- a-Bi0.56Ti0.29Pb0.15O1.57: ML-r2SCAN+rVV10 (remark: a learned potential made the glass) density 7.5 g/cc
- Sr2Cu3Zn8Al6 (Cmcm), (100) surface: ML-r2SCAN meta-GGA surface energy γ 1.1 J/m²
- amorphous Mg39La36Si25 oxide: ML-r2SCAN meta-GGA (remark: a learned potential made the glass) formation energy per atom -3.3 eV atom⁻¹
- Lu6Cu4O11 (Ia-3), (111) facet: ML-r2SCAN meta-GGA ionization energy 4.6 eV
- Y2AuAs (Cmcm): ML-r2SCAN meta-GGA bare plasma frequency ωpl 2.9 eV
- C10H8Br4O6Sc (C2/c), H-site vacancy: ML-HSE06 hybrid DFT (remark: further charges may be stable) transition level ε(+1/0) measured from the VBM 1.9 eV
- NiBi2/SiGe(001) interface: ML-r2SCAN with HSE06 band edges (remark: this method failed a lab check) Schottky barrier to the conduction band 0.8 eV
- Zn3In2Se6 (C2/m), temperature: 300: ML-r2SCAN meta-GGA directionally averaged lattice thermal conductivity κl at room temperature for a monoisotopic composition (Peierls–Boltzmann equation, r2SCAN) 1.7 W m⁻¹ K⁻¹